Surrogate-model predictions

a cubic Ir3Ge7 (110)/hexagonal MgB2 (10-11) junction was studied in ML-r²SCAN+rVV10, where its work of separation equals 2.1 J m⁻².
Within ML-r²SCAN+rVV10, a trigonal HfTe2 (0001)/γ′-Cu3Al (100) junction is found to have a work of separation of 0.8 J m⁻².
Within ML-r²SCAN+rVV10, P63/mmc RhTe(10-11) on R3m NiS(02-21) is found to have a work of separation of 1.6 J m⁻².
a Mn5Si3-type Y5Si3 (0001)/cubic FeRh (111) junction was studied in ML-r²SCAN+rVV10, where its work of separation equals 3.3 J m⁻².
a CrB-type NiB (111)/perovskite NdScO3 (100) junction was studied in ML-r²SCAN+rVV10 (remark: this method failed a lab check: work of separation), where its work of separation equals 1.6 J m⁻².
Within ML-r²SCAN+rVV10, Pm-3m LiTl(100) on P21/c Pt5Se4(001) is found to have a work of separation of 2 J m⁻².
Within ML-r²SCAN+rVV10, AgMg(110) on Ti-ended Ti2SnC(0001) (211 MAX structure) (remark: this method has passed no lab check, and failed one on pairs that react) is found to have a work of separation of 3 J m⁻².
a bcc Mo (110)/trigonal CaMg2Bi2 (0001) junction was studied in ML-r²SCAN+rVV10 (remark: this method failed a lab check: work of separation), where its work of separation equals 1.9 J m⁻².